R-3c GaBO3(10-14) on P-3m1 Yb2S3(0001) was studied in ML-r²SCAN+rVV10 with HSE06 band edges, where its valence band step from the substrate to the film equals -2.91 eV.

Within ML-r²SCAN, ZrNbCo in Ima2, no. 46 is found to have a G-modulus of 37.6 GPa.

A missing As atom in Cs₂Cd₃SiAs₄ in C222, no. 21 was studied in ML-HSE (remark: further charges may be stable), where its (1+/0) level relative to the valence band maximum equals 0.88 eV.

Within ML-r²SCAN, Ca₃RhSn₅ in P6̄2m, no. 189 is found to have an estimated VBM–CBM gap of 0.00 eV.

Li5NbO5 in Pnna was studied in ML-HSE, where its optical dielectric constant equals 3.19.

Within ML-r²SCAN+rVV10, the Bi–Ag antisite pair in AgBi in P6₃/mmc, no. 194 (charge: 0) is found to have an antisite pair formation energy (nearby sites) of 1.19 eV.

Within ML-r²SCAN, Ni3Ge on ZnS(001) is found to have an interfacial energy per unit area (γ_int) of 1.30 J m-2.

Within ML-r²SCAN, Ba₂UTe₅ in C2/c, no. 15 is found to have a r2SCAN-BTE orientationally averaged lattice thermal conductivity at 300 K in the isotopically pure limit of 0.59 W/m-K.

Ca2YSc in P4mm was studied in ML-r²SCAN, where its ρ(300 K) equals 61 micro-ohm cm.

Within ML-HSE06+SOC, In0.375Al0.625As0.25P0.75/Al0.5Ga0.5As0.25Sb0.75 on In0.5Ga0.5As(001) (remark: this method failed a lab check) is found to have a valence band step from the second layer to the first layer of -0.96 eV.

the NaNbO₃/AgTaO₃ interface, strained to SrTiO₃ (001) was studied in an ML model of a dielectric-dependent hybrid+SOC (remark: this method failed a lab check), where its conduction band step from the first layer to the second layer equals 0.49 eV.

Within ML-r²SCAN+rVV10, Pnma GeSe(100) on Fd-3m LiGa(111) (remark: this method failed a lab check) is found to have an ideal work of separation (W_sep) of 0.78 J m-2.

Within ML-r²SCAN, Al₂SbRhO₄ in I4̄2d, no. 122 is found to have a ΔHf of -2.20 eV per atom.

the YAu–6H-SiC(0001) interface was studied in ML-r²SCAN, where its interfacial energy per unit area (γ_int) equals 1.49 J m-2.

Ca₄PtAg in P4/mmm, no. 123 was studied in ML-r²SCAN, where its estimated VBM–CBM gap equals 0.00 eV.

Within an ML model of a dielectric-dependent hybrid+SOC, the BaTiO₃/Ba₀.₅Ca₀.₅HfO₃ interface, strained to La₀.₅Y₀.₅Al₀.₂₅Lu₀.₇₅O₃ (001) (remark: this method failed a lab check) is found to have a valence band step from the second layer to the first layer of 0.84 eV.

the a-HfSiO₄/AuCa interface, with 7 O/nm² at the interface was studied in ML-r²SCAN (remark: a learned potential made the glass), where its ideal work of separation with unrelaxed surfaces equals 2.24 J m-2.

Within ML-r²SCAN+rVV10 with HSE06 band edges, 1L WS₂ on a Rh(110) electrode (remark: this method failed a lab check) is found to have an n-type SBH of 0.93 eV.

Within ML-r²SCAN+rVV10 with HSE06 band edges, 1L PdSe₂ on a Re(0001) electrode (remark: this method failed a lab check) is found to have an n-type SBH of 1.14 eV.

The (401̄) face of Ba₂PbUS₆ in C2/m, no. 12 was studied in ML-r²SCAN+rVV10, where its surface energy per unit area equals 0.50 J m-2.

Within ML-r²SCAN, Bi₁₁O₁₆(NbO₄) in P1, no. 1 is found to have a hole effective mass mp* of 8.7 m0.

Within ML-r²SCAN, a neutral missing Si atom in ErTaSi in P4/nmm, no. 129 (Si-rich) is found to have a ΔEf of 3.89 eV.

The (110) face of NaCdPS₄ in I4̄, no. 82 was studied in ML-r²SCAN+rVV10, where its IP equals 6.25 eV.

Within an ML model of a learned potential, non-crystalline silicon scandium oxide (Sc/(Si+Sc) = 0.05) is found to have a ρ of 2.22 g/cc.

KIn₂AgTe₂Se₂ in P2₁, no. 4 was studied in ML-r²SCAN+rVV10, where its effective mass of electrons equals 0.203 m0.

Within ML-r²SCAN, BeGeAsP in Cc is found to have an average linear thermal expansion coefficient at 300 K of 5.7 10⁻⁶/K.

amorphous Ge15Se64Te21 was studied in ML-r²SCAN+rVV10 (remark: a learned potential made the glass), where its Young's modulus (Y) equals 14.7 GPa.

Within ML-r²SCAN+rVV10, LaDyO₂Cl₂ in P2₁/m, no. 11 is found to have a bulk modulus of 75 GPa.

Within ML-r²SCAN, ordered Hf₀.₂₅Ti₀.₇₅C in Pm3̄m, no. 221 is found to have a ΔHf of -0.95 eV per atom.

amorphous Al86H14 at 2.286 g/cm³ was studied in ML-r²SCAN+rVV10 (remark: a learned potential made the glass), where its Young's modulus (Y) equals 98 GPa.

Ti₆Ni₇ in R3̄m, no. 166 was studied in ML-r²SCAN, where its plasma energy ħω_p equals 2.11 eV.

Within ML-r²SCAN+rVV10, non-crystalline BSiCaPOx (B:Si:Ca:P = 51:35:8:6) (remark: a learned potential made the glass) is found to have a ρ of 2.16 g/cc.